{"compound": "film of orthorhombic SrN6(001) on rhombohedral SrCN2(01-12)", "method": "ML-r2SCAN+rVV10", "remark": "this method failed a lab check", "separation work [J/m^2]": 0.61}
{"compound": "Cu(111)/InTaO4(−111) (wolframite structure)", "method": "ML-r2SCAN+rVV10", "remark": "this method failed a lab check", "ideal work of separation (W_sep) [J/m^2]": 1.16}
{"compound": "RbTh4In3Si7", "space_group": "P63/mmc", "method": "ML-r2SCAN", "shear modulus μ [GPa]": 31.0}
{"compound": "Ba5Fe5Sn", "space_group": "P-6m2", "method": "ML-PBEsol+SOC", "electron-phonon resistivity at 300 K [uOhm cm]": 139}